monoclinic TaCrCa$_{2}$O$_{6}$ in P2$_{1}$/m
functional: ML-r2SCAN+U
estimated band gap: 2.5 eV

monoclinic Y$_{15}$GdO$_{24}$ in C2
functional: ML-r²SCAN
estimated band gap: 4.5 eV